1. ScNi2Ag (Fm-3m): ML-r2SCAN meta-GGA real part of the dielectric function at 633 nm -6.6
2. Ag4Se4Sn (I4/mmm, #139): ML-r2SCAN meta-GGA real part of the dielectric function at 633 nm 6.7
3. La6CuZn5 (P63/mmc, #194): ML-r2SCAN meta-GGA real part of the dielectric function at 633 nm -6.3
4. BaAl13 (Fm-3c, #226): ML-r2SCAN meta-GGA real part of the dielectric function at 633 nm -33.1
5. TiNi5Bi (P4/mmm, #123): ML-r2SCAN meta-GGA real part of the dielectric function at 633 nm -9.8
6. YRh2In (P4/mmm, #123): ML-r2SCAN meta-GGA real part of the dielectric function at 633 nm -0.3
7. HfZr2Cu (P4/mmm, #123): ML-r2SCAN meta-GGA real part of the dielectric function at 633 nm -7.4
8. TaCu2 (P6/mmm, #191): ML-r2SCAN meta-GGA real part of the dielectric function at 633 nm 0.2
9. Ca3Ir2Sn7 (Cmmm, #65): ML-r2SCAN meta-GGA real part of the dielectric function at 633 nm -1.8
10. Y6Zr15Al3In4N5 (C2/m, #12): ML-r2SCAN meta-GGA real part of the dielectric function at 633 nm 2.4
11. Dy3O2Se2 (C2/m, #12): ML-r2SCAN+rVV10 real part of the dielectric function at 633 nm 3.2
12. CaHfSb2 (R-3m, #166): ML-r2SCAN meta-GGA real part of the dielectric function at 633 nm 1.5
13. YFePa4 (Pnnm, #58): ML-r2SCAN meta-GGA real part of the dielectric function at 633 nm -6.2
14. Dy2Al5Ni2I (Ibam, #72): ML-r2SCAN meta-GGA real part of the dielectric function at 633 nm 4.2
15. Sc3HfAg2 (P4/mmm): ML-r2SCAN meta-GGA real part of the dielectric function at 633 nm -4.7
16. Y6CuS5 (C2/m, #12): ML-r2SCAN+rVV10 real part of the dielectric function at 633 nm -6.0
17. ZrNbBi2 (P4mm, #99): ML-r2SCAN meta-GGA real part of the dielectric function at 633 nm 4.8
18. Ti2MoNi9 (P4/mmm, #123): ML-r2SCAN meta-GGA real part of the dielectric function at 633 nm 4.6
19. Sc3Cu4Si2 (P-62m): ML-r2SCAN meta-GGA real part of the dielectric function at 633 nm 4.2
20. CaAlGe3As3 (P-6m2, #187): ML-r2SCAN meta-GGA real part of the dielectric function at 633 nm 17.7
21. PdSn2 (I41/acd, #142): ML-r2SCAN+rVV10 real part of the dielectric function at 633 nm -6.1
22. WTaGe2Sb2 (P4mm): ML-r2SCAN meta-GGA real part of the dielectric function at 633 nm 21.1
23. Sr2AgGa (P4/mmm, #123): ML-r2SCAN meta-GGA real part of the dielectric function at 633 nm -5.9
24. Y2Sc3Ti6Si6Ni2 (P4/mmm, #123): ML-r2SCAN meta-GGA real part of the dielectric function at 633 nm 2.4